Within ML-r²SCAN, Eu4Mg4Si3Ge (P-31c) is found to have a spin polarisation of current of 67 %.
Within ML-r²SCAN, AgAs₈Mn₄Rh₃ (Pmn2₁) is found to have a spin polarisation of current of 38 %.
Within ML-r²SCAN, C₃Ga₃V₄Y₂ (Imm2) is found to have a spin polarisation of current of -1 %.
Within ML-r²SCAN, ZnMnHfS4 (Imma) is found to have a spin polarisation of current of 29 %.
Within ML-r²SCAN, CoIr₆Mg (C2/m) is found to have a spin polarisation of current of 2 %.
Within ML-r²SCAN, Cu₂Ge₂PtSr (Ibam) is found to have a spin polarisation of current of 13 %.
Within ML-r²SCAN, Fe₇PtRu₂ (Fm-3m) is found to have a spin polarisation of current of 50 %.
Bi₂EuGa₂Sc₆ (P3) was studied in ML-r2SCAN+rVV10, where its spin polarisation of current equals 24 %.
Within ML-r²SCAN, Ca24UNi12Mo26Pt2 (P4/mmm) is found to have a spin polarisation of current of 0 %.
Al₃CoSc (Pm-3m) was studied in ML-r²SCAN, where its spin polarisation of current equals 10 %.
Within ML-r²SCAN, CrGe₂Ni₉ (P4/mmm) is found to have a spin polarisation of current of 20 %.
Co₂Hf₄O (Fd-3m) was studied in ML-r²SCAN, where its spin polarisation of current equals 12 %.
Co₄Ni₈Pt (C2/m) was studied in ML-r²SCAN, where its spin polarisation of current equals 66 %.
CCr₃ (Cmmm) was studied in ML-r²SCAN, where its spin polarisation of current equals -2 %.
AlNi₃Ta₂ (P4/mmm) was studied in ML-r²SCAN, where its spin polarisation of current equals 9 %.
Cr₃Cu₃K₂Se₈Te₂ (P2/m) was studied in ML-r²SCAN, where its spin polarisation of current equals -3 %.
MnNi6Pt (P4/mmm) was studied in ML-r²SCAN, where its spin polarisation of current equals 61 %.
Within ML-r²SCAN, CuInRu₉Sn₆ (I4₁/acd) is found to have a spin polarisation of current of 9 %.
Al₂MoPd₅ (I4/mmm) was studied in ML-r²SCAN, where its spin polarisation of current equals 5 %.
Within ML-r²SCAN, HfRu₆Zr₅ (C2/m) is found to have a spin polarisation of current of 2 %.
Within ML-r²SCAN, Co₆O₈Rh (Fm-3m) is found to have a spin polarisation of current of -18 %.
Within ML-r²SCAN, Ir₂Ni₅Zn (Fmm2) is found to have a spin polarisation of current of 38 %.
Nb₆Ni₉S₁₃Se₃Ta₃ (R3m) was studied in ML-r²SCAN, where its spin polarisation of current equals -9 %.
Within ML-r²SCAN, V6Ir5Rh (C2/m) is found to have a spin polarisation of current of 2 %.
Within ML-r²SCAN, CoCuMg₅Ni₂ (P31m) is found to have a spin polarisation of current of 49 %.
TiMn2Ni2Ag4 (Fm-3m) was studied in ML-r²SCAN, where its spin polarisation of current equals 29 %.
Mn₁₁NbY (Imm2) was studied in ML-r²SCAN, where its spin polarisation of current equals 12 %.
CoSiZr (Pnma) was studied in ML-r²SCAN, where its spin polarisation of current equals 24 %.
AgO₄V₂ (R-3m) was studied in ML-r2SCAN+U, where its spin polarisation of current equals 100 %.
Within ML-r²SCAN, BIrPt₂ (P4/mmm) is found to have a spin polarisation of current of 3 %.
Cu₄Rh₃Ti₂ (Fmmm) was studied in ML-r²SCAN, where its spin polarisation of current equals 3 %.
Within ML-r²SCAN, Ni₉Pd₄Ti₉Zn₂ (Amm2) is found to have a spin polarisation of current of -1 %.